Estimates for ideal, clean interfaces

Task: estimate the ML-predicted r2SCAN+rVV10 result for Cmc21 Sr2Nb2O7(010)/Fm-3m SrF2(110).
Answer: work of separation 1.3 J/m²

Task: estimate the ML-predicted r2SCAN+rVV10 result for P-6m2 WC(10-11) on P63/mmc Co(0001).
Answer: work of separation 4.6 J/m²

Q: What does ML-predicted r2SCAN+rVV10 give for Pm-3n Mo3Si(100)/P63/mmc Pm(0001)?
A: The work of separation is 3.1 J/m².

Task: estimate the ML-predicted r2SCAN+rVV10 result for Pm-3m TiRu(100) on Fddd RuAl2(001) (remark: this method failed a lab check: work of separation).
Answer: work of separation 3.9 J/m²

Q: What does ML-predicted r2SCAN+rVV10 give for P63/mmc Be(0001) on Pm-3m CsHgF3(110) (remark: this method failed a lab check: work of separation)?
A: The work of separation is 1.8 J/m².

Q: What does ML-predicted r2SCAN+rVV10 give for C2/c BiO2(100)/Cmc21 Ge2ON2(110)?
A: The work of separation is 1.9 J/m².

Q: What does ML-predicted r2SCAN+rVV10 give for I4/mmm TiGa3(001) on Pm-3m ErMg(111)?
A: The work of separation is 2.7 J/m².

Task: estimate the ML-predicted r2SCAN+rVV10 result for Cmcm YGe(001)/R3m NiS(11-20).
Answer: work of separation 2.3 J/m²